Predictions of a model fitted to DFT (not simulated directly):

Crystal & Space group & Case & Theory & Result \\
\hline
La3Cu4Ge4 & C2/m & (10-1) surface & ML-RPBE & RPBE adsorption energy of H -0.24 eV \\
strontium nickel silicide SrNi6Si4 & P-6m2 & (20-21)-oriented surface & an ML model of the study of adsorption in HSE06+D4 (starting from r2SCAN's structures) & HSE06+D4 adsorption energy of sulfur -2.39 eV \\
Mn-Pd-Ga compound MnPd14Ga & P4/mmm & (112)-oriented surface & ML-r²SCAN & r2SCAN-calculated hydrogen adsorption energy ΔE_H -0.67 eV \\
titanium aluminum telluride Ti4Al2Te3 & P-3m1 & (0001)-oriented surface & ML-r²SCAN & r2SCAN-calculated sulfur adsorption energy ΔE_S 0.72 eV \\